Calculated results with some random noise added

4H-SiC, Fᵢ-S_C pair by approximate HSE06 hybrid DFT => association energy ((S_C-Fᵢ)[1+] formed from S_C[2+] + Fᵢ[1-], isolated defects minus complex) 1.33 eV
HfZrO4 [Pc], La on Zr's site next to Y on Hf's site, an ordered alloy by approximate HSE06 hybrid DFT (remark: the host may rearrange around La_Zr–Y_Hf(+1)) => (1+/0) donor level above the valence band 0.45 eV